To the reader: each result here is what a machine-learned model estimates the named functional would give, not a calculation or measurement. Some random noise has been added.

[ML-DFT-HSE06] The interstitial detachment energy (cost of moving the added interstitial far from the cluster, all species neutral) for an extra ruthenium atom between lattice sites attached to the Ga2V cluster in α-Ge is 3.53 eV.
Modelling the F_Ge-F_Ge associate in diamond-cubic germanium (Fd-3m, cubic) with ML-DFT-HSE06, one finds that the E_b (neutral defects, isolated defects minus complex) is about 1.8 eV.
If you need the E$_{bind}$ for neutral pair from neutral constituents (positive = bound) for a complex of a substitutional cadmium dopant and a substitutional silver dopant in Ge, ML-DFT-HSE06 gives about 1.1 eV.
The ML-DFT-HSE06 number for the trapping energy (energy released when the neutral cluster binds one more neutral interstitial) of an interstitial cobalt atom bound to a vacant site bordered by four Zn in substitutional positions in diamond-cubic Ge (Fd-3m) is 1.56 eV.
We consider Ta_Si–Ag_Si in zinc-blende Si0.5Ge0.5 (F-43m, ordered alloy structure), for which the ML-DFT-HSE06 binding energy (positive if they attract) (between neutral defects) is about 1.1 eV.
Here the binding energy Eb (neutral defects, energy cost of separating the pair) for the Zn-Sc pair (Zn_{i}–Sc_{Ge}) in zincblende Si0.5Ge0.5 (F-43m, an ordered alloy) is given by ML-DFT-HSE06 as 3.49 eV.
The predicted binding energy (positive if they attract) (between neutral defects) for interstitial Au next to interstitial Pt in diamond-cubic Ge (Fd-3m), using ML-DFT-HSE06, is about 1.6 eV.
Checked the ML-DFT-HSE06 trapping energy (energy released when the neutral cluster binds one more neutral interstitial) for diamond-cubic germanium containing the C_i defect attached to a vacancy decorated with three N on adjacent substitutional sites and got 3.5 eV.
According to ML-DFT-HSE06, the full dissociation energy (cost of separating the cluster into a vacancy and individual dopants, all neutral) for a vacancy whose nearest neighbours include two Zn and two Se in diamond cubic silicon (Fd-3m, no. 227) equals 9.6 eV.
We report the ML-DFT-HSE06 binding energy (positive if they attract) (between neutral defects) for the Li_i–Zr_Si pair in diamond cubic Si (Fd-3m) as 0.7 eV.
Modelling a vacancy decorated with one Se on adjacent substitutional sites in diamond cubic Si (Fd-3m) after capturing an interstitial gold atom (remark: all defects neutral) with ML-DFT-HSE06, one finds that the stepwise interstitial binding energy is 5.0 eV.
